Machine-learning estimates, not calculations

Task: estimate the ML-r²SCAN+rVV10 result for monoclinic ZrO2(110)/rhombohedral Sb2Te2Se(0001).
Answer: work of separation (WoS) 0.47 J/m²

Task: estimate the ML-r²SCAN+rVV10 result for orthorhombic LaAsTe(101)/tetragonal BaAl2Te4(100).
Answer: work of separation (WoS) 0.32 J/m²

Task: estimate the ML-r²SCAN+rVV10 result for CdI2-type PdTe2(0001)/rhombohedral Ca2Pt3O8(0001) (remark: this method failed a lab check: work of separation).
Answer: work of separation (WoS) 0.48 J/m²

Task: estimate the ML-r²SCAN+rVV10 result for R-3m MoB2(10-14) on I4/mmm Pt2Si(112).
Answer: work of separation (WoS) 2.83 J/m²

Task: estimate the ML-r²SCAN+rVV10 result for hexagonal VP(10-10)/thortveitite-type In2Si2O7(110) (remark: this method failed a lab check: work of separation).
Answer: work of separation (WoS) 1.04 J/m²

Q: What does ML-r²SCAN+rVV10 give for Fd-3m LaRu2(100) on I-4 Cu2ZnSnSe4(100) (remark: this method failed a lab check: work of separation)?
A: The work of separation (WoS) is 2.6 J/m².

Task: estimate the ML-r²SCAN+rVV10 result for cementite-type Cr3C(010)/monoclinic Te2O5(001) (remark: this method failed a lab check: work of separation).
Answer: work of separation (WoS) 4.05 J/m²

Q: What does ML-r²SCAN+rVV10 give for hexagonal Tb(0001)/orthorhombic V6Si5(010)?
A: The work of separation (WoS) is 3.54 J/m².

Task: estimate the ML-r²SCAN+rVV10 result for hexagonal InN(11-20)/cubic Ge(110).
Answer: work of separation (WoS) 1.83 J/m²

Q: What does ML-r²SCAN+rVV10 give for Fm-3m Pt(110) on I4/mmm Pt2Si(112)?
A: The work of separation (WoS) is 4.17 J/m².

Q: What does ML-r²SCAN+rVV10 give for cubic KBr(100)/cubic Lu2Ti2O7(100)?
A: The work of separation (WoS) is 0.5 J/m².

Task: estimate the ML-r²SCAN+rVV10 result for a Ru(0001) coating on Nb-terminated Nb2AlC(0001) (remark: this method has passed no lab check, and failed one on pairs that react).
Answer: interfacial cleavage energy 5.87 J/m²

Task: estimate the ML-r²SCAN+rVV10 result for cubic LaZn(111)/antifluorite Rh2P(111).
Answer: work of separation (WoS) 2.84 J/m²

Q: What does ML-r²SCAN+rVV10 give for cubic TbHg(100)/hexagonal Ti2InN(0001)?
A: The work of separation (WoS) is 3.27 J/m².

Q: What does ML-r²SCAN+rVV10 give for tetragonal ZrS(001)/face-centered cubic Pb(100)?
A: The work of separation (WoS) is 0.69 J/m².

Task: estimate the ML-r²SCAN+rVV10 result for hexagonal Ti(0001)/cubic Mo3Si(100).
Answer: work of separation (WoS) 5.15 J/m²